formula & symmetry & method & remark & predicted electronic band gap E$_{g}$ with SOC included [eV] \\
\hline
Cs2GeP2O6 & P-3m1 & ML-HSE06 & - & 4.63 \\
CuSi$_{4}$Ag$_{4}$Rh$_{3}$ & P$\bar{6}$m2, hexagonal & ML-r2SCAN & - & 0.00 \\
sodium gadolinium double tungstate (NaGdW$_{2}$O$_{8}$) & P$\bar{3}$m1, trigonal & ML-r2SCAN & - & 4.85 \\
Tl$_{5}$In$_{2}$Sb$_{3}$H$_{10}$Br$_{40}$ & R3, rhombohedral & ML-HSE06 & - & 2.13 \\
ZrTa3Ti12Al7Si4B21 & Cmcm & ML-r2SCAN & - & 0.01 \\
Sr$_{2}$Cd$_{2}$As$_{2}$O & P4/n, tetragonal & ML-HSE06 & - & 1.26 \\
AgV$_{2}$AsO$_{8}$ & P$\bar{3}$m1, trigonal & ML-HSE06 & - & 3.69 \\
PtTi$_{2}$Te$_{6}$ & P$\bar{3}$1m, trigonal & ML-r2SCAN+rVV10 & - & 0.00 \\
Tl3MnF6 & R-3m & ML-HSE06 & - & 2.98 \\
Rb$_{3}$Li$_{7}$PaBr$_{6}$Cl$_{9}$ & Immm, orthorhombic & ML-HSE06 & - & 3.28 \\
RbKNpO$_{4}$ & I4mm, tetragonal & ML-r2SCAN & - & 1.22 \\
Eu$_{6}$HI$_{9}$Cl$_{2}$ & Cm, monoclinic & ML-HSE06 & - & 2.66 \\
CaSr$_{8}$As$_{6}$ & R$\bar{3}$, rhombohedral & ML-HSE06 & - & 1.20 \\
Zr$_{6}$Al$_{2}$ZnIn$_{3}$Rh$_{6}$Au$_{6}$ & I4/mmm, tetragonal & ML-r2SCAN & - & 0.00 \\
Ag$_{3}$Be$_{2}$SbO$_{6}$ & P3$_{1}$12, trigonal & ML-GW (G0W0 from r2SCAN) & - & 2.51 \\
C$_{3}$(NO$_{2}$)$_{4}$(NO$_{3}$)$_{16}$W & P$\bar{1}$, triclinic & ML-HSE06+D3 & - & 3.50 \\
Cs3Ac2BiS6 & C2/m & ML-HSE06 & - & 3.02 \\
dicesium sulfide (Cs$_{2}$S) & Fm$\bar{3}$m, cubic & ML-HSE06 & - & 2.94 \\
La$_{3}$C$_{3}$S & R$\bar{3}$, rhombohedral & ML-GW (G0W0 from r2SCAN) & - & 0.35 \\
SnScAuSe$_{3}$ & P2$_{1}$/m, monoclinic & ML-r2SCAN+rVV10 & - & 0.30 \\
VNdO$_{4}$ & Cmcm, orthorhombic & ML-GW (G0W0 from r2SCAN) & 4f levels left out & 5.66 \\
CsAlBP$_{2}$O$_{8}$(OH) & P2$_{1}$/c, monoclinic & ML-HSE06 & - & 7.46 \\
O$_{3}$Ir$_{4}$Bi$_{4}$ & I$\bar{4}$3m, cubic & ML-r2SCAN & - & 0.00 \\
Sn$_{5}$TeO$_{4}$ & I4, tetragonal & ML-r2SCAN+rVV10 & - & 0.75 \\